Output of a DFT surrogate for possibly hypothetical materials:

Within ML-r2SCAN, tetragonal Ba3CaCu2Sr in No. 82 is found to have a mean sound speed of 1.53 km/s.
Within ML-r2SCAN, orthorhombic CrKMn2NaScTe6 in No. 63 is found to have a r2SCAN gap without the coupling of 0.62 eV.